Zr in contact with diamond(001) | ML-r²SCAN with HSE06 band edges (remark: this method failed a lab check) | electron barrier 3.92 eV
Lu3BC3 in Cmcm | ML-r²SCAN+rVV10 | formation energy -0.66 eV/atom
Mg4Sb3As2O6F11 in P6_3/m | ML-r²SCAN+rVV10 | hole mass 5.8 m_e
YMnO2(BO3) in I-4c2 | ML-r²SCAN+U | mean electron effective mass 2.06 m_e
GaP0.375As0.625/In0.6875Ga0.3125As0.5P0.5 heterojunction, strained to GaAs (001) | ML-HSE06 + SOC (remark: this method failed a lab check) | electron barrier from the first layer into the second -0.47 eV
ordered ZnTe0.5Se0.5 in I-42d | ML-DFT (r2SCAN) | static dielectric constant 10.1
Pr3GeO8 in P2 | ML-hybrid DFT (HSE06) | electronic permittivity 3.97
YPtIn in F-43m | ML-r²SCAN, quasi-harmonic to first order | mean linear thermal expansion at 300 K by r2SCAN 11.1 10⁻⁶/K
intermetallic CrCoNi2 in Pmmn | ML-DFT (r2SCAN) | bulk modulus 183 GPa
amorphous Zn56Se44 oxide | ML-DFT (r2SCAN) (remark: a learned potential made the glass) | static dielectric constant 10.5
intermetallic ZrNb9 in Fdd2 | ML-DFT (r2SCAN) | formation energy 0.04 eV/atom
strontium plutonium oxide Sr2Pu3O8 in C2/m | ML-hybrid DFT (HSE06) | electronic permittivity 3.82
ScOs2B in Cmcm, (010) surface | ML-RPBE | adsorption energy of H by RPBE -0.79 eV
lithium cadmium scandium fluoride LiCdScF6 in P-31c, (2-1-14) facet | ML-r²SCAN+rVV10 | surface energy 0.68 J/m2
Hf0.69Sc0.21Zr0.1O1.9 glass | ML-r²SCAN+rVV10 (remark: a learned potential made the glass) | Young's modulus 147 GPa
SiO2 in P42/mnm, Si vacancy | ML-r²SCAN with HSE06 band edges (remark: further charges may be stable) | transition level above valence band (+1/0) 1.04 eV
Si3N4(10−10) (β-silicon nitride type)/Pb(001) interface | ML-r²SCAN+rVV10 (remark: this method failed a lab check) | work of separation 1.08 J/m²
titanium manganese tin hydride Ti11Mn8SnH8 in C2/m | ML-DFT (r2SCAN) | phonon-limited resistivity at 300 K 102 μΩ cm
Ta2Ni on Si(111), with segregated N | ML-DFT (r2SCAN) | interface energy -0.22 J/m²
intermetallic MnIrPtZn in Pmmm | ML-DFT (r2SCAN) | formation energy -0.48 eV/atom
P4/mmm MnPt(001) on F-43m TiPtGe(100) | ML-r²SCAN+rVV10 with HSE06 band edges (remark: this method failed a lab check) | electron barrier 1.08 eV
BaMg2(GaO3)2 in P-1 | ML-DFT (r2SCAN) (remark: without LO-TO splitting) | highest zone-center phonon frequency 757 cm-1
gadolinium magnesium oxide Gd2MgO4 in P-3m1, (01-12) facet | ML-r²SCAN+rVV10 | ionization energy 5.12 eV
Y4Sb2O in Cmmm, (010) facet | ML-DFT (r2SCAN) | surface energy 0.59 J/m2